In2Ga4Sb3P3 (space group P1) (at 300 K) was studied in ML-r2SCAN meta-GGA, where its median phonon mean free path for heat conduction equals 277 nm.

Within ML-r2SCAN meta-GGA, the (100) surface of YTaO4 (space group Cmc21) is found to have a predicted energy gap at the surface of 3.63 eV.

Within ML-DFT-LDA, In₂CoHf (space group Cmcm) is found to have a net magnetization of 0.000 μB per atom.

V₂MgNiO₇ (space group Cc) was studied in ML-r2SCAN+U, where its ferromagnetic stabilization energy relative to the lowest competing magnetic order equals 0 meV per magnetic atom.